Predictions of a model fitted to DFT for known or invented materials.

When N on S's site in TiS3 [P21/m] is calculated with ML-hybrid DFT (HSE06) (remark: further charges may be stable), the charge-state transition level (0/1−) referenced to the VBM is 0.5 eV.

We ran ML-DD-RSH-CAM on N_S in CdIn2Se2S2 [P1] (remark: further charges may be stable) and found that its charge-state transition level (0/1−) referenced to the VBM is 1.7 eV.

We ran ML-hybrid DFT (HSE06) on Cu_Y in BaCuYS3 [Cmcm] (remark: further charges may be stable) and found that its charge-state transition level (0/1−) referenced to the VBM is 0.2 eV.

When F_O in Pb3GeO5 [P2_1] is calculated with ML-r²SCAN with HSE06 band edges (remark: further charges may be stable), the charge-state transition level (0/1−) referenced to the VBM is 2.9 eV.